Approximate values from a learned model for possibly hypothetical materials:

GaNb3N6 (Pcca), Nb vacancy by ML-r²SCAN with HSE06 band edges (remark: further charges may be stable) -> (0/-1) level relative to the valence band maximum 1.2 eV
Ni15Ag2Ir6Pt5 (P3m1) by ML-r²SCAN -> plasma frequency 4.3 eV
In0.1875Al0.8125P/In0.25Al0.75As interface grown on AlAs0.875Sb0.125(001) by ML-HSE06 with spin–orbit coupling (remark: this method failed a lab check) -> conduction band offset of In0.25Al0.75As with respect to In0.1875Al0.8125P 0.4 eV
AcZrTaO6 (P312) by ML-PBE0 -> static dielectric constant ε_0 22
Li2ScAlO4 (P-3m1), 300 K by ML-r²SCAN -> κ_L (isotopically pure) 10 W/(m·K)
Ac6Y3Bi3O13 (P-6m2) by ML-r²SCAN+rVV10 -> estimated electronic band gap 0.0 eV
Al3In2Ga3P8 (P-43m), Ru substitutional on In by ML-r²SCAN with HSE06 band edges (remark: further charges may be stable) -> (0/-1) level relative to the valence band maximum 1.5 eV
YRu3B2 (P6/mmm), (21-31) surface by ML-r²SCAN+rVV10 -> γ_surf 2.7 J m⁻²
BaMg2Cl6 (10-11) (P-31m), from the bulk band edges by ML-HSE06 -> ionisation energy 8.7 eV
SrGeTeO6(0001) [P312]/HfO2(111) [Fm-3m] interface by ML-r²SCAN+rVV10 (remark: this method failed a lab check) -> ideal work of separation 0.4 J m⁻²
OsSeS (Pmn21), Os on Se's site by ML-r²SCAN+rVV10 with HSE06 band edges (remark: further charges may be stable) -> (+1/0) level relative to the valence band maximum 0.5 eV
SrPt2SnSb (P21/m), (10-2) surface by ML-r²SCAN -> energy of hydrogen adsorption with the regularized-restored SCAN (r²SCAN) functional -0.3 eV